About these data: all values are estimated by a machine-learned model of the named method and are neither calculated nor measured. Some random noise has been added.

We consider lanthanum on germanium(110) with a single As atom replacing Ge at the interface (remark: an idealized interface), for which the ML-estimated r2SCAN interface segregation energy (referenced to the dopant inside the semiconductor, negative if the best interface site attracts it) is -1.6 eV.
ML-estimated r2SCAN | the Nb_i defect at an interface site in the molybdenum/silicon(111) stack (remark: an idealized interface) | best-site segregation energy | about -2.07 eV
The ML-estimated r2SCAN prediction for the solute segregation energy (energy with the dopant at its preferred interface site less that with it in the semiconductor) of the Cu_i defect at the junction of a-Al0.6Nd0.4O1.5 and silicon(001) (remark: an idealized interface; a learned potential made the glass) is 0.0 eV.
Within the ML-estimated r2SCAN approximation, the interface segregation energy (referenced to the dopant inside the semiconductor, negative if the best interface site attracts it) for an interface between titanium digermanide (C54) and germanium(111) containing interstitial vanadium (remark: an idealized interface) takes the value about -2.79 eV.
Using ML-estimated r2SCAN, we find that the interface segregation energy (referenced to the dopant inside the semiconductor, negative if the best interface site attracts it) for a single Fe interstitial at the interface of a-Y2Zr2O7 on Si3Ge(001) (remark: an idealized interface; a learned potential made the glass) is -0.6 eV.
Result for Cu at an interstitial site at the plane of contact between titanium aluminide and SiGe(001) (remark: an idealized interface), ML-estimated r2SCAN level, interfacial segregation energy (energy at the preferred interface site, taking the semiconductor interior as zero): -3.0 eV.
Note that the ML-estimated r2SCAN dopant segregation energy for YAu (relaxed from COD 1510318) on silicon(110) with a single Se atom replacing Si at the interface (remark: an idealized interface) is about -2.72 eV.
Density functional theory with ML-estimated r2SCAN puts the segregation energy (dopant energy at the best interface site minus that inside the semiconductor) for Al on a host lattice site where cobalt monosilicide meets silicon(111) (remark: an idealized interface) at -1.4 eV.
Result for the In-on-Si substitution in the interfacial region of Rh2Ge/silicon(001) (remark: an idealized interface), ML-estimated r2SCAN level, segregation energy (negative when the best interface site is more stable than a site inside the semiconductor): about -1.6 eV.
The short answer is that the ML-estimated r2SCAN interface segregation energy for interstitial B at the dimolybdenum carbide/silicon(110) interface (remark: an idealized interface) is -4.1 eV.
For the interface segregation energy (lowest-energy interface site minus semiconductor bulk site) for the S interstitial at the buried interface of tin-covered germanium(001) (remark: an idealized interface), the ML-estimated r2SCAN value is -2.3 eV.
Within ML-estimated r2SCAN, the dopant segregation energy (positive if the dopant prefers the semiconductor interior to every interface site) for Li at an interstitial site at the interface between LaGa2 and silicon(110) (remark: an idealized interface) comes to -0.27 eV.
Using ML-estimated r2SCAN, we find that the interfacial segregation energy (energy at the preferred interface site, taking the semiconductor interior as zero) for the Cr_i defect at the junction of tantalum digermanide and germanium(111) (remark: an idealized interface) is -3.21 eV.
